Machine-learning estimates, not calculations

estimated r²SCAN+rVV10 predicts that a LaTe (100)/Zr2Ni (211) junction has a work per unit area to separate the interface into two free surfaces of 1.78 J/m^2.
estimated r²SCAN+rVV10 gives a Ni3Ge (111)/SrSn (010) junction a work per unit area to separate the interface into two free surfaces of 1.67 J/m^2.
estimated r²SCAN+rVV10 gives a ScPt (111)/In (101) junction a work per unit area to separate the interface into two free surfaces of 2.29 J/m^2.
estimated r²SCAN+rVV10 gives a Zr (0001)/ZnGa2Te4 (100) junction (remark: this method failed a lab check: work of separation) a work per unit area to separate the interface into two free surfaces of 1.85 J/m^2.
estimated r²SCAN+rVV10 predicts that a ScPdSb (100)/AgInO2 (01-12) junction has a work per unit area to separate the interface into two free surfaces of 1.66 J/m^2.
estimated r²SCAN+rVV10 gives a Ti (0001)/SrHCl (001) junction (remark: this method failed a lab check: work of separation) a work per unit area to separate the interface into two free surfaces of 0.66 J/m^2.
estimated r²SCAN+rVV10 gives a PtGe2 (010)/Cu (100) junction a work per unit area to separate the interface into two free surfaces of 2.58 J/m^2.
estimated r²SCAN+rVV10 gives a ZrIr3 (100)/YSe (100) junction a work per unit area to separate the interface into two free surfaces of 3.48 J/m^2.
estimated r²SCAN+rVV10 predicts that I41md NbAs(001) on P42/mnm RuIn3(001) (remark: this method failed a lab check: work of separation) has a work per unit area to separate the interface into two free surfaces of 2.87 J/m^2.
estimated r²SCAN+rVV10 predicts that a BaMoO3 (100)/Bi2MoO6 (110) junction (remark: this method failed a lab check: work of separation) has a work per unit area to separate the interface into two free surfaces of 1.51 J/m^2.
estimated r²SCAN+rVV10 predicts that Pm-3m TbZn(100) on R-3m Bi2Te2S(0001) (remark: this method failed a lab check: work of separation) has a work per unit area to separate the interface into two free surfaces of 2.2 J/m^2.
estimated r²SCAN+rVV10 gives a Mg (0001)/RbGeI3 (110) junction (remark: this method failed a lab check: work of separation) a work per unit area to separate the interface into two free surfaces of 0.4 J/m^2.
estimated r²SCAN+rVV10 gives a Co2MnGa (100)/LaRh (001) junction a work per unit area to separate the interface into two free surfaces of 3.06 J/m^2.
estimated r²SCAN+rVV10 predicts that a TaP (103)/Ti5Si3 (10-10) junction has a work per unit area to separate the interface into two free surfaces of 3.79 J/m^2.
estimated r²SCAN+rVV10 gives a NbAs (001)/Ir2Si (001) junction a work per unit area to separate the interface into two free surfaces of 4.12 J/m^2.
estimated r²SCAN+rVV10 predicts that a MgS (100)/Ge4As2Te7 (0001) junction has a work per unit area to separate the interface into two free surfaces of 0.33 J/m^2.
estimated r²SCAN+rVV10 gives a Pt2Si (101)/NdSe (100) junction a work per unit area to separate the interface into two free surfaces of 2.08 J/m^2.
estimated r²SCAN+rVV10 gives P-6m2 WC(10-10) on Fm-3m La(111) a work per unit area to separate the interface into two free surfaces of 3.86 J/m^2.
estimated r²SCAN+rVV10 gives a BaAg2 (112)/PdCoO2 (01-12) junction a work per unit area to separate the interface into two free surfaces of 1.88 J/m^2.
estimated r²SCAN+rVV10 gives a TaS2 (0001)/CuBr (110) junction (remark: this method failed a lab check: work of separation) a work per unit area to separate the interface into two free surfaces of 0.53 J/m^2.
estimated r²SCAN+rVV10 gives La (111)/Ni2Si (210) (remark: this method has passed no lab check, and failed one on pairs that react) a reversible work per unit area to separate the interface into two free surfaces of 3 J/m^2.
estimated r²SCAN+rVV10 predicts that a WS2 (0001)/SrCN2 (01-12) junction has a work per unit area to separate the interface into two free surfaces of 0.38 J/m^2.
estimated r²SCAN+rVV10 gives a Zr5Si3 (0001)/Sc5Si3 (0001) junction a work per unit area to separate the interface into two free surfaces of 3.67 J/m^2.
estimated r²SCAN+rVV10 predicts that Pbca PdS2(001) on Pnnm InS(100) has a work per unit area to separate the interface into two free surfaces of 0.2 J/m^2.